Machine-learning estimates, not calculations

diamond-cubic Ge in Fd-3m, Au on Ge's site next to interstitial F by estimated DFT-HSE06 => binding energy for Au(Ge)⁰ + Fᵢ⁻ → (Au(Ge)-Fᵢ)⁻ (isolated defects minus complex) 0.46 eV
gallium(III) nitride, complex formed by yttrium replacing gallium and a lithium interstitial by ML-estimated DFT-HSE06 => binding energy for Y(Ga)⁰ + Liᵢ⁺ → (Y(Ga)-Liᵢ)⁺ (isolated defects minus complex) 0.11 eV
corundum (aluminium oxide), complex formed by tin replacing aluminum and a carbon interstitial by surrogate DFT-HSE06 => binding energy for Sn(Al)⁺ + Cᵢ⁰ → (Sn(Al)-Cᵢ)⁺ (isolated defects minus complex) 0.5 eV
elemental silicon, complex formed by substitutional carbon and substitutional magnesium by ML-predicted DFT-HSE06 => binding energy for C(Si)⁰ + Mg(Si)⁰ → (C(Si)-Mg(Si))⁰ (isolated defects minus complex) 1.08 eV
α-quartz silicon dioxide, complex formed by hafnium replacing silicon and rhenium replacing silicon by ML-estimated DFT-HSE06 => binding energy for Hf(Si)⁰ + Re(Si)³⁺ → (Hf(Si)-Re(Si))³⁺ (isolated defects minus complex) 0.09 eV
zinc-blende InP in F-43m, Fe on In's site next to Sr on In's site by ML-predicted DFT-HSE06 => binding energy for Fe(In)⁰ + Sr(In)⁺ → (Fe(In)-Sr(In))⁺ (isolated defects minus complex) 0.34 eV
beta-gallia in C2/m, #12, complex formed by silver replacing gallium and calcium replacing gallium by ML-DFT-HSE06 => binding energy for E_F = E_v + E_g/2 (isolated defects minus complex) -0.31 eV
indium gallium zinc oxide in P2/m, #10, complex formed by silver replacing gallium and phosphorus replacing zinc, an ordered alloy by surrogate DFT-HSE06 => binding energy for Ag(Ga)⁻ + P(Zn)³⁺ → (Ag(Ga)-P(Zn))²⁺ (isolated defects minus complex) 1.42 eV
monoclinic HfO2 in P21/c, Fe on Hf's site next to La on Hf's site by estimated DFT-HSE06 => binding energy for neutral pair from neutral constituents (isolated defects minus complex) 0.86 eV
4H-carborundum, complex formed by a carbon vacancy and a vanadium interstitial by ML-predicted DFT-HSE06 => binding energy for V(C)⁰ + vanadiumᵢ⁰ → (V(C)-vanadiumᵢ)⁰ (isolated defects minus complex) 3.89 eV
zinc-blende CdTe in F-43m, In on Cd's site next to Si on Te's site by ML-predicted DFT-HSE06 => binding energy for In(Cd)⁺ + Si(Te)²⁻ → (In(Cd)-Si(Te))⁻ (isolated defects minus complex) 0.9 eV
beta-trisilicon tetranitride, complex formed by carbon replacing nitrogen and phosphorus replacing nitrogen by ML-estimated DFT-HSE06 => binding energy for C(N)⁺ + P(N)⁰ → (C(N)-P(N))⁺ (isolated defects minus complex) 1.24 eV
wurtzite AlN in P63mc, In on Al's site next to Zn on Al's site by ML-DFT-HSE06 => binding energy for In(Al)⁰ + Zn(Al)⁻ → (In(Al)-Zn(Al))⁻ (isolated defects minus complex) -0.02 eV